Calculated results with some random noise added

A Lu-on-Hf substitution neighboring a Nb-on-Hf substitution in monoclinic hafnium oxide was studied in approximate HSE, where its pair binding energy (Fermi level at the host's own trapped hole's level, isolated defects minus complex) equals -0.22 eV.